Estimates, from a fitted model

# ML-estimated elastic constant C44 [GPa]; ML-estimated ΔH_f [eV/at.]; ML-estimated Debye temperature [K]; ML-estimated melting point [K]
B2Si: 121 -0.11 1032 1842
Zr6N5: 119 -1.80 547 2783
Mo3Sb3.03Te3.97: 51 -0.23 244 1430
Rb3N: 1.57 0.08 103 573
CoGe2 [P6_222, No. 180]: 65 -0.14 408 1171
TmO13: 6.6 -0.45 243 420
TeBr2: 9.9 -0.32 125 495
VCo2: 116 -0.14 463 1523
Tb2Ga3As5: 36.8 -0.84 283 1446
SbSe: 25.1 -0.23 191 886
Fe0.58Ni3.42: 124 -0.08 455 1618
ScGa2F9: 44.2 -3.41 421 1122
LiIn0.6Ga0.4Sn: 30.7 -0.24 254 704
CrGeNi: 63 -0.25 358 1302
OCoCu [Fm-3m]: 32.8 -0.70 324 1407
Co0.19Ni0.81 [Fm-3m]: 129 -0.03 462 1657
Eu3AlBr3Cl6: 11.2 -2.40 178 862
CaCd2: 22.2 -0.32 221 972
Zn2Ge: 39.9 -0.04 321 789
Te2O5F2: 28.9 -1.27 327 705
RbPtF3: 17.2 -1.94 219 1000
Ni2PdF: 66 -0.66 331 1319
Cu2SiS4 [R-3, No. 148]: 23.5 -0.52 300 1042
VMoIr: 106 -0.29 385 2071
LuNi2F7: 41.0 -3.01 385 1430
MnIF: 10.4 -1.81 188 1023
YTiO: 68 -2.14 421 2133
Fe0.6Ni3.4: 123 -0.08 454 1613
Fe0.25Mn0.75: 120 -0.05 426 1432
Hf0.95Zr0.05C: 182 -1.09 568 4000
V13Zn126: 50.0 -0.07 307 974
Mg0.97Mn0.03O2H2: 22.2 -1.90 572 1000